ML-r2SCAN gives the crystalline Pd3ZrC4/a-ZrO2 interface (remark: a learned potential made the glass) an unrelaxed work of adhesion of 2.2 J m⁻².
ML-r2SCAN+rVV10 predicts that glassy SiAlYGeOx (Si:Al:Y:Ge = 51:22:15:12) (remark: a learned potential made the glass) has a modulus of elasticity in tension of 79 GPa.
ML-r2SCAN+U predicts that Ca7O15Ti4 (space group P21/c) has an estimated E_g of 3.1 eV.
ML-RPBE predicts that the (10-10) surface of Y2Si (space group P-62m) has a RPBE adsorption energy of N of -2.6 eV.
ML-r2SCAN gives WC-type ruthenium monocarbide an electrical resistivity at 300 K of 8 uOhm cm.
ML-r2SCAN+rVV10 predicts that Ga5Co3NiSe8S4 (space group R3m) has a plasma frequency of 0.5 eV.
ML-r2SCAN with hybrid band edges gives Si covered by a-Er0.7La0.3O1.09N0.27 (remark: a learned potential made the glass; this method failed a lab check; 4f levels left out) an electron tunneling barrier of 1.2 eV.
an ML model of the study of adsorption in HSE06+D4 (starting from r2SCAN+rVV10's structures) gives an As7Hg6MoP7(2-1-13) slab (space group R3) an O* adsorption energy ΔE_ads (hybrid DFT, HSE06+D4) of 0.3 eV.
ML-r2SCAN+rVV10 with HSE06 band edges gives the cubic InP(100)/tetragonal PrOBr(001) interface (remark: 4f levels left out) an E_v(InP) - E_v(PrOBr) of 2.6 eV.
ML-r2SCAN+rVV10 predicts that a Na3Sb2Sm(111) slab (space group Ia-3) (from the bulk band edges) (remark: 4f levels left out) has an E_vac − E_VBM of 3.4 eV.
ML-r2SCAN gives a BiCaCdO6V(102) slab (space group P21) an E_vac − E_VBM of 5.8 eV.
ML-r2SCAN+U gives lanthanum orthoborate (space group R-3c) a shear elastic modulus of 39 GPa.
ML-r2SCAN+rVV10 predicts that Ag2ZnSiS4 (space group Pc) has an estimated E_g of 2.3 eV.
ML-r2SCAN gives a TiAl3 contact on Si(111) a γ_int of 1.1 J m⁻².
ML-HSE06+D3 predicts that Ga2Se5Tl4 (space group P21/c) has an estimated E_g of 1.7 eV.
ML-r2SCAN gives HSSm (space group P-6m2) (remark: 4f levels left out) an estimated E_g of 2.0 eV.
ML-r2SCAN+rVV10 gives C13H8Br3ClO (space group P-1) a hole effective mass of 6 mₑ.
ML-r2SCAN+rVV10 with HSE06 band edges gives the hexagonal Al5C3N(0001)/orthorhombic CaNb2O4(010) interface an E_v(Al5C3N) - E_v(CaNb2O4) of -2.5 eV.
ML-r2SCAN predicts that Li2ThTe3 (space group Fddd) (temperature: 300) has a direction-averaged phonon thermal conductivity of the isotopically pure crystal at 300 K from the Boltzmann transport equation with r2SCAN of 0.8 W/mK.
ML-r2SCAN predicts that C11H16N4O (space group I-4m2) has a bulk modulus of 13 GPa.
ML-r2SCAN with HSE06's shift predicts that glassy Si-Ca-O-N (cation ratio Si:Ca = 94:6, N/(N+O) = 0.66) (remark: a learned potential made the glass; this method failed a lab check) has an estimated Tauc optical gap of 4.9 eV.
ML-r2SCAN predicts that CaMg6Y (space group P4/mmm) has an estimated E_g of 0.0 eV.
ML-r2SCAN predicts that LuNaO2 (space group R-3m) (remark: without LO-TO splitting) has a highest optical phonon frequency at Γ of 506 cm⁻¹.
ML-r2SCAN+rVV10 gives the cubic Sr3SnO(100)/cubic InP(100) interface (remark: this method failed a lab check) an ideal work of separation of 1.8 J m⁻².